Estimates, from a fitted model

# ML-estimated band-gap energy [eV]; ML-estimated Youngs modulus [GPa]
HgAs4S6Br2 2.15 25.8
Cu2SnHgO4 1.34 76
cubic Ag6AsSe5Br (F-43m, cubic) 1.02 31.4
(NH4)2SnBr6 2.87 16.2
B0.86In0.14As 1.60 211
AsSe0.94C0.06 1.77 23.1
Li0.7Cs0.3Cu3TiTe4 1.33 39.6
K3Tl2Cl9 3.08 16.1
Na3WBrO4 4.80 44.1
VNO 1.30 156
Na2CrCu2Te4 0.40 32.2
tetragonal Rb2Ti0.96Mn0.04Cu2S4 (P42/mcm, tetragonal) 2.10 49.8
monoclinic RbAlS2 (C2/c, monoclinic) 4.54 26.9
CoMoCl2 1.69 47.4
ZnAg2GeS4 (I-4) 2.53 56
Gd2Er8CdS16 2.30 86
TlY0.92Pd0.08Se2 (R-3m) 1.23 58
Zn0.6Mg0.4Se 3.28 60
Y3AgSnSe7 1.69 68
In6Co3Pt2Se4S12 1.20 70
K0.1Pb0.9Te0.55Se0.35S0.1 0.48 49.9
CsNdGeS4 3.29 34.1
Mg2In3Cu3S8 1.98 62
Zn0.4Mn0.6Ga2Se4 2.45 58
H2Sn0.25Ti5.75O13 3.32 166
CsSrCO3F 6.36 55
RbCsS 3.28 18.4
Nd2Ti2S2O5 1.92 159
In0.8955Bi0.0995Te0.995B0.01 0.53 38.1
ErBiS9W2 1.40 52
Ca7Cl2F12 9.16 89
Ba2GaNbO6 3.68 220